Estimates, from a fitted model

For each compound: ML-estimated band gap [electronvolts]; ML-estimated enthalpy of formation [eV/atom]; ML-estimated hardness [HV]; ML-estimated Debye temperature θ_D [K]
HfSnS4: 1.85, -1.15, 247, 230
LiH3(RuS3)2: 1.02, -0.49, 281, 290
DyFe(BN3)2 (R-3, #148): 1.83, -0.74, 837, 500
Mg2Ge0.52Si0.48 (Fm-3m): 0.74, -0.31, 534, 520
In3Sb2P (F-43m, #216): 0.32, -0.20, 330, 230
SiBiS3: 1.33, -0.58, 165, 220
La1.96Y0.04O3: 5.46, -3.74, 592, 350
SnZnAg0.1Cu1.9Se4: 1.00, -0.48, 242, 250